Surrogate-model predictions for real and hypothetical materials (not first-principles results)

With ML-r²SCAN, we obtain for a-As22Se36S42 (remark: a learned potential made the glass) a static dielectric constant ε_0 of 7.9. Calculations on β-Al1.5In0.5O3/β-Al1.25Ga0.75O3 on β-Al0.25Ga1.75O3(−201) with an ML model of a dielectric-dependent hybrid + SOC (remark: this method failed a lab check) yield a CBO (second layer − the first layer) of 0.08 eV. Calculations on ScZn2 (Fd-3m, #227) with ML-r2SCAN, quasi-harmonic to first order yield an average linear CTE at 300 K (r2SCAN) of 15.2 ppm/K. With ML-RPBE, we obtain for the MnIr2Al8(105) surface (Immm, #71) an energy of carbon adsorption with the revised Perdew–Burke–Ernzerhof (RPBE) functional of 2.30 eV.